Rough figures, taken from calculations and perturbed at random

approximate HSE06 run on alpha-Al2O3 (space group R-3c), Ge_Al-Zr_Al pair (remark: some electrons of Ge_Al–Zr_Al(-3) may be the host's own) finished: ε(-2/-3) above the valence band maximum = 8.04 eV
approximate HSE06 run on monoclinic HfO2, single Mg atom replacing Hf adjacent to the Nb_Hf substitutional defect (remark: the host may rearrange around Mg_Hf–Nb_Hf(+1)) finished: transition level above valence band (+1/-1) = 1.04 eV